Crystal	Symmetry	Functional	Predicted band gap [eV]
Mg3Ga3NbSi2O14	P321, No. 150	ML-GW (G0W0@r²SCAN)	6.31
Ra2P2S6	P31m	ML-HSE06	3.37